ML-HSE06 gives CoNb3(PO4)6(011) surface (space group P1) (from the bulk band edges) an ionization energy of 10.52 eV. ML-r2SCAN+rVV10 gives the (010) surface of Na3GeTe3 (space group P21/c) (from the bulk band edges) an ionization energy of 4.50 eV. ML-HSE06 gives the (001) surface of MgBaTe2 (space group P-4m2) (from the bulk band edges) an ionization energy of 5.08 eV. ML-HSE06 predicts that ordered Mg0.5Cd0.5S(001) surface (space group I41/amd) (from the bulk band edges) has an ionization energy of 5.64 eV.